ML-HSE06 gives Ba9As2Te6 (No. 63) a predicted band gap E_g of 1.41 eV. ML-HSE06 gives La10CaGeSe12 (No. 128) a predicted band gap E_g of 0.00 eV. ML-HSE06 gives La4PtSe3 (P2/c) a predicted band gap E_g of 0.00 eV. ML-HSE06 predicts that Be3SiAs2Te2 (Pmma) has a predicted band gap E_g of 1.21 eV. ML-GW (G0W0@r2SCAN) gives Cu5Li2Rb3K5As5 (No. 31) a predicted band gap E_g of 1.85 eV. ML-HSE06 gives Ca2Hf5O12 (P-1) a predicted band gap E_g of 6.07 eV. ML-HSE06 predicts that YbCoO2Li2K2 (No. 156) has a predicted band gap E_g of 1.26 eV. ML-DD-r2SCANH with spin-orbit coupling gives GaInCu2Te4 (No. 82) a predicted band gap E_g of 0.97 eV. ML-HSE06 predicts that C10H3Cl6NO (P21) has a predicted band gap E_g of 4.03 eV. ML-HSE06 predicts that FeNaSb2O7 (No. 5) has a predicted band gap E_g of 3.53 eV. ML-HSE06 gives KYMo2O8 (C2/m) a predicted band gap E_g of 5.02 eV. an ML model of an optimally tuned hybrid gives DySCl (No. 129) (remark: 4f levels left out) a predicted band gap E_g of 3.01 eV.